ML-r2SCAN+rVV10 gives amorphous Hf<sub>0.57</sub>Y<sub>0.27</sub>Si<sub>0.16</sub>O<sub>1.86</sub> (remark: a learned potential made the glass) a formation energy relative to the pure elements of -3.66 eV atom⁻¹.
ML-r2SCAN meta-GGA predicts that amorphous Zr<sub>0.67</sub>P<sub>0.19</sub>Ca<sub>0.14</sub> (remark: a learned potential made the glass) has a formation energy relative to the pure elements of -0.43 eV atom⁻¹.
ML-r2SCAN+rVV10 predicts that amorphous Zn53Ag24W23 oxide (remark: a learned potential made the glass) has a formation energy relative to the pure elements of -1.65 eV atom⁻¹.
ML-r2SCAN+rVV10 gives amorphous Si60Pd22Li18 oxide (remark: a learned potential made the glass) a formation energy relative to the pure elements of -2.52 eV atom⁻¹.
ML-r2SCAN+rVV10 gives amorphous S<sub>0.48</sub>Sb<sub>0.29</sub>Ge<sub>0.23</sub> (remark: a learned potential made the glass) a formation energy relative to the pure elements of -0.14 eV atom⁻¹.
ML-r2SCAN+rVV10 gives amorphous Cu62Ti38 oxide (remark: a learned potential made the glass) a formation energy relative to the pure elements of -2.19 eV atom⁻¹.
ML-r2SCAN+rVV10 predicts that amorphous Se<sub>0.58</sub>Ge<sub>0.26</sub>In<sub>0.16</sub> (remark: a learned potential made the glass) has a formation energy relative to the pure elements of -0.33 eV atom⁻¹.
ML-r2SCAN meta-GGA gives amorphous Cu<sub>0.34</sub>Zr<sub>0.27</sub>Y<sub>0.2</sub>B<sub>0.19</sub> (remark: a learned potential made the glass) a formation energy relative to the pure elements of -0.15 eV atom⁻¹.